# Values estimated by a neural network for known or invented materials (not simulated directly)

## film of rhodium trifluoride (101̄4) on RbHoSe₂(101̄4)
ML-r2SCAN+rVV10 results
remark: this method failed a lab check
work of separation: 1.9 J/m²